Estimated by a model fitted to DFT

Task: estimate the ML-estimated HSE06 result for a complex of O on the C sublattice and F occupying one C site at nearest-neighbour separation in 4H-SiC (remark: shallow levels aren't counted).
Answer: E(+2/+1) − E_VBM 1.56 eV

Q: What does estimated HSE06 give for the P_O-Si_Hf complex in monoclinic HfO2 (remark: shallow levels aren't counted)?
A: The +5/+3 ionization level above the VBM is 1.9 eV.

Task: estimate the estimated HSE06 result for substitutional calcium on the zirconium sublattice next to a Cr_i interstitial in monoclinic ZrO2 (space group P21/c) (remark: shallow levels aren't counted).
Answer: transition level above valence band (-2/-3) 5.16 eV

Q: What does ML-predicted HSE06 give for the C_O-O_i complex in α-Al2O3 (remark: shallow levels aren't counted)?
A: The ε(+6/+4) − E_V is 0.3 eV.